Estimates, from a fitted model

ML-estimated melting point [kelvin]
Y₂MnO₄: 2156
Ga3In5: 370
HoS₀.₉₈O₀.₀₂: 2546
F₃S: 180
YCd13: 784
PrErO₃: 2410
MgCr: 1282
TmRuB: 1847
CsCr2Br3: 941
WNi2Si: 1644
Pr26As9Fe8 [P4/mbm]: 1198
Pt₂Cu: 1567
In₂Pd [P3̄m1]: 1057
O4Rb2Sn: 1088
Tm₂₆In₉Ir₈: 1539
Mg₂₆Ru₈Sn₉: 1230
BaLi₂S₂: 1641
TlSn2F5: 584
RbTcS₄: 864
BaO₆: 607
Fe₂Ge₃S₅: 1030
Be₃Mn₂: 1693
Cu₃Sn₄P₃: 828
Hg(BrO₃)₂: 486
Cu₂Sc₀.₉Y₀.₁: 1200
Pr₁₃RbRu₄O₆: 1446
Na₂ZrBr₆: 829
Pd₃Sb₂Te₂ [I2₁3]: 991
GaO [Fm-3m]: 1564
TeCl₂: 481
InSe₆: 641
Tb₁.₈₅Pr₀.₁₅Tl: 1512